| Formula | Space group | Case | Theory | Remark | Result |
|---|---|---|---|---|---|
| monoclinic Mg<sub>5</sub>NiO<sub>6</sub> | No. 12 | - | ML-r2SCAN | - | conduction-band effective mass 15 m0 |
| K2Ac3NpPaAg3O15 | P-1 | - | ML-r2SCAN | - | predicted E<sub>g</sub> 0.8 eV |
| monoclinic Al<sub>5</sub>O<sub>6</sub> | No. 12 | neutral O monovacancy, O-rich | ML-r2SCAN | - | defect formation enthalpy ΔH<sub>f</sub> 6.1 eV |
| interface of ZnSe with In<sub>0.25</sub>Al<sub>0.75</sub>As<sub>0.25</sub>P<sub>0.75</sub> (substrate: Zn<sub>0.575</sub>Cd<sub>0.425</sub>Se(001)) | - | - | ML-HSE06 with spin–orbit coupling | this method failed a lab check | conduction band offset of In<sub>0.25</sub>Al<sub>0.75</sub>As<sub>0.25</sub>P<sub>0.75</sub> with respect to ZnSe 0.0 eV |
| β-Ba<sub>2</sub>TiO<sub>4</sub> | - | Te replacing Ba | ML-r²SCAN with HSE06 band edges | further charges may be stable | (+/0) level relative to the valence band maximum 2.4 eV |
| orthorhombic Sr<sub>5</sub>CdBr<sub>12</sub> | No. 25 | - | ML-r²SCAN+rVV10 | - | predicted E<sub>g</sub> 3.6 eV |
| Ba3SiO5 | I4/mcm | Al on Si's site, in the growth that favours it most | ML-r²SCAN with HSE06 band edges | further charges may be stable | formation energy with the Fermi level at midgap -1.3 eV |
| Ge (100)/Nb<sub>2</sub>Se<sub>3</sub> interface | - | - | ML-r²SCAN with HSE06 band edges | this method failed a lab check | electron barrier height 0.6 eV |
| interface of Al<sub>0.125</sub>Ga<sub>0.875</sub>N<sub>0.125</sub>P<sub>0.875</sub> with AlAsP (43.75% P) (substrate: In<sub>0.3125</sub>Al<sub>0.6875</sub>P(001)) | - | - | ML-HSE06 with spin–orbit coupling | this method failed a lab check | conduction band offset of AlAs<sub>0.5625</sub>P<sub>0.4375</sub> with respect to Al<sub>0.125</sub>Ga<sub>0.875</sub>N<sub>0.125</sub>P<sub>0.875</sub> -0.2 eV |
| orthorhombic Rh<sub>8</sub>Be | No. 63 | - | ML-r2SCAN | - | ΔH<sub>f</sub> -0.1 eV atom⁻¹ |
| cubic LaPt<sub>7</sub> | No. 225 | (1 1 0) surface plane | an ML model of the study of adsorption in HSE06+D4 (starting from r²SCAN's structures) | - | O adsorption energy (HSE06+D4) 0.5 eV |
| monoclinic K<sub>4</sub>Y<sub>3</sub>InNiSe<sub>6</sub>O<sub>7</sub> | No. 14 | - | ML-r²SCAN and HSE06 | - | static dielectric constant κ 13 |